Rough figures, taken from calculations and perturbed at random

Compound, Symmetry, Case, Theory, Remark, Result
bixbyite indium oxide, -, complex of the indium vacancy and magnesium on the indium site, approximate hybrid DFT (HSE06), -, transition level above valence band (-1/-3) 2.76 eV
diamond cubic Si, Fd-3m, Pt on Si's site next to interstitial Na, approximate hybrid DFT (HSE06), -, transition level above valence band (+2/+1) 0.29 eV
monoclinic HfO2, P21/c, La on Hf's site next to Zr on Hf's site, approximate hybrid DFT (HSE06), -, transition level above valence band (+1/0) 0.29 eV
monoclinic zirconia, "P21/c, #14", complex of titanium on the zirconium site and carbon on the oxygen site, approximate hybrid DFT (HSE06), -, transition level above valence band (+4/+2) 2.64 eV
ordered Hf0.5Zr0.5O2, "Pc, #7", "complex of hydrogen at an interstitial site and yttrium on the zirconium site, an ordered alloy", approximate hybrid DFT (HSE06), -, transition level above valence band (+1/0) 0.69 eV
hafnium silicate (HfSiO4), "I41/amd, #141", complex of phosphorus on the silicon site and lanthanum on the hafnium site, approximate hybrid DFT (HSE06), La_Hf–P_Si(-4) has rearranged away from the named sites; some electrons of La_Hf–P_Si(-4) may be the host's own; La_Hf–P_Si(-4) may not be converged, transition level above valence band (-2/-4) 6.86 eV
2H-tungsten disulfide, "P63/mmc, #194", complex of hydrogen at an interstitial site and the tungsten vacancy, approximate hybrid DFT (HSE06), -, transition level above valence band (-1/-2) 0.9 eV
zinc-blende ZnS, F-43m, Na on Zn's site next to Na on Zn's site, approximate hybrid DFT (HSE06), -, transition level above valence band (0/-2) 1.41 eV
alpha-Al2O3, R-3c, Al vacancy, approximate hybrid DFT (HSE06), v_Al can rearrange into a lower defect, transition level above valence band (0/-1) 1.46 eV
cubic Sc2O3, Ia-3, Al on Sc's site next to Mg on Sc's site, approximate hybrid DFT (HSE06), the host may rearrange around Al_Sc–Mg_Sc(+1), transition level above valence band (+1/0) 0.76 eV
h-boron nitride, "P63/mmc, #194", complex of the nitrogen vacancy and carbon on the boron site, approximate hybrid DFT (HSE06), C_B–v_N can rearrange into a lower defect, transition level above valence band (0/-2) 4.3 eV
alpha-quartz silica, "P3221, #154", complex of potassium at an interstitial site and gallium on the silicon site, approximate hybrid DFT (HSE06), -, transition level above valence band (+1/0) 0.63 eV
cubic diamond (carbon), -, complex of substitutional phosphorus and substitutional oxygen, approximate hybrid DFT (HSE06), -, transition level above valence band (+2/+1) 1.25 eV
4H-SiC, P63mc, B on Si's site next to a vacancy of Si, approximate hybrid DFT (HSE06), B_Si–v_Si(-4) may not be converged; B_Si–v_Si can rearrange into a lower defect, transition level above valence band (-3/-4) 2.78 eV
cubic yttrium oxide, -, complex of hafnium on the yttrium site and calcium on the yttrium site, approximate hybrid DFT (HSE06), at or just beyond a band edge in HSE06, transition level above valence band (-1/-2) 5.82 eV
2H-molybdenum disulfide, -, complex of niobium on the molybdenum site and chlorine on the sulfur site, approximate hybrid DFT (HSE06), -, transition level above valence band (0/-1) 1.21 eV